# Output of a DFT surrogate

| formula | functional | remark | formation energy [eV/atom] |
|---|---|---|---|
| Ge–As–Sb–Se glass (26 at.% Ge, 19 at.% As, 8 at.% Sb and 47 at.% Se) | ML-r²SCAN+rVV10 | a learned potential made the glass | -0.10 |
| Nb–B–H glass (35 at.% Nb, 57 at.% B and 8 at.% H, ρ = 1.824 g/cm³) | ML-r²SCAN+rVV10 | a learned potential made the glass | -0.23 |
| Si-Al-Y-O-N glass (cation ratio Si:Al:Y = 51:30:19, N/(N+O) = 0.13) | ML-r²SCAN+rVV10 | a learned potential made the glass | -2.94 |
| Zr₀.₄₈Hf₀.₃₁Nb₀.₂₁Ox glass | ML-r²SCAN+rVV10 | a learned potential made the glass | -3.50 |
| Ti–Zr–Ni–Si glass (38 at.% Ti, 24 at.% Zr, 8 at.% Ni and 30 at.% Si) | ML-r2SCAN | a learned potential made the glass | -0.49 |
| SiInOx glass (Si:In = 83:17) | ML-r²SCAN+rVV10 | a learned potential made the glass | -2.74 |
| amorphous H46Si45C9 at 1.973 g/cm³ | ML-r²SCAN+rVV10 | a learned potential made the glass | 0.13 |
| W–Si–C glass (24 at.% W, 49 at.% Si and 27 at.% C, ρ = 2.666 g/cm³) | ML-r²SCAN+rVV10 | a learned potential made the glass | 0.24 |
| Si₀.₆₇Al₀.₂₄Ba₀.₀₉Ox glass | ML-r²SCAN+rVV10 | a learned potential made the glass | -3.07 |
| amorphous Ga23Se62S15 | ML-r²SCAN+rVV10 | a learned potential made the glass | -0.29 |
| non-crystalline Si0.82C0.05H0.13 (mass density 2.647 g cm⁻³) | ML-r²SCAN+rVV10 | a learned potential made the glass | 0.27 |
| silicon-boron-nitrogen glass (43 at.% Si, 38 at.% B and 19 at.% N, ρ = 2.664 g/cm³) | ML-r²SCAN+rVV10 | a learned potential made the glass | -0.10 |
| Te₀.₅₆Bi₀.₄₄Ox glass | ML-r²SCAN+rVV10 | a learned potential made the glass | -1.22 |
| Ba₀.₆₁In₀.₂₈Ga₀.₁₁Ox glass | ML-r²SCAN+rVV10 | a learned potential made the glass | -2.48 |
| Ti–As–Te glass (19 at.% Ti, 16 at.% As and 65 at.% Te) | ML-r²SCAN+rVV10 | a learned potential made the glass | -0.19 |
| amorphous Hf63Ba20Ti17 oxide | ML-r²SCAN+rVV10 | a learned potential made the glass | -3.62 |
| arsenic-sulfur glass (25 at.% As and 75 at.% S) | ML-r²SCAN+rVV10 | a learned potential made the glass | 0.01 |
| amorphous Al37Hf34Si29 oxide | ML-r²SCAN+rVV10 | a learned potential made the glass | -3.30 |
| Nb–Se–S glass (28 at.% Nb, 59 at.% Se and 13 at.% S) | ML-r²SCAN+rVV10 | a learned potential made the glass | -0.68 |
| non-crystalline Si0.15C0.74H0.11 (mass density 2.290 g cm⁻³) | ML-r²SCAN+rVV10 | a learned potential made the glass | 0.46 |
| Ge–Te–Se glass (29 at.% Ge, 21 at.% Te and 50 at.% Se) | ML-r²SCAN+rVV10 | a learned potential made the glass | -0.12 |
| Si₀.₆₈B₀.₁₉Ge₀.₁₃Ox glass | ML-r²SCAN+rVV10 | a learned potential made the glass | -2.73 |
| Sc₀.₇₂Te₀.₂₈Ox glass | ML-r²SCAN+rVV10 | a learned potential made the glass | -2.92 |
| Fe–Co–Mo–B glass (64 at.% Fe, 15 at.% Co, 6 at.% Mo and 15 at.% B) | ML-r2SCAN | a learned potential made the glass | 0.08 |